Surrogate-model predictions

According to estimated r2SCAN+rVV10, a cubic CdS(100)/cubic Na2Se(111) junction has a work of separation of 0.74 J/m².
According to estimated r2SCAN+rVV10, a cubic BN(110)/cubic MgTe2(110) junction has a work of separation of 0.35 J/m².
At the estimated r2SCAN+rVV10 level, a cubic Nb(110)/cubic Nb3Te(110) junction shows a work of separation of 4.42 J/m².
According to estimated r2SCAN+rVV10, a tetragonal Ba2Nb5O9(001)/cubic Yb(100) junction has a work of separation of 1.88 J/m².
According to estimated r2SCAN+rVV10, a cubic Ir(111)/tetragonal Ca4P2O(101) junction (remark: this method failed a lab check: work of separation) has a work of separation of 2.28 J/m².
According to estimated r2SCAN+rVV10, a hexagonal ScB2(10-11)/tetragonal Mo2N(001) junction has a work of separation of 3.46 J/m².
At the estimated r2SCAN+rVV10 level, a trigonal BaSb2O6(11-20)/orthorhombic PdF4(100) junction shows a work of separation of 2.08 J/m².
At the estimated r2SCAN+rVV10 level, Ir(111) on Ti-ended Ti2SnC(0001) (211 MAX structure) (remark: this method has passed no lab check, and failed one on pairs that react) shows a work of separation of 6.08 J/m².
At the estimated r2SCAN+rVV10 level, a trigonal Ge2Sb2Te5(0001)/cubic CdS(111)A junction shows a work of separation of 0.32 J/m².
According to estimated r2SCAN+rVV10, a rhombohedral Ga2O3(10-11)/monoclinic MgWO4(010) junction has a work of separation of 0.82 J/m².
At the estimated r2SCAN+rVV10 level, TiN(001) on Ti-ended CaTiO3(010) (orthorhombic perovskite structure) (remark: this method failed a lab check: a work of adhesion's change between two substrates) shows a work of separation of 2.15 J/m².
At the estimated r2SCAN+rVV10 level, Pca21 PtGeSe(100) on Pa-3 PtAs2(100) shows a work of separation of 2.14 J/m².
At the estimated r2SCAN+rVV10 level, a cubic Ir2P(111)/rhombohedral NiS(02-21) junction shows a work of separation of 2.43 J/m².
According to estimated r2SCAN+rVV10, a cubic VRh3(111)/cubic Li2O(111) junction (remark: this method failed a lab check: work of separation) has a work of separation of 0.86 J/m².
According to estimated r2SCAN+rVV10, a cubic NiAl(110)/cubic LiI(100) junction (remark: this method failed a lab check: work of separation) has a work of separation of 0.33 J/m².
According to estimated r2SCAN+rVV10, a tetragonal CuPN2(101)/cubic CsH(100) junction has a work of separation of 1.56 J/m².